Task: estimate the ML-r2SCAN meta-GGA result for Y2Sc4Al9Cr3 [#1].
Answer: crystallographic density Dx 3.70 g/cc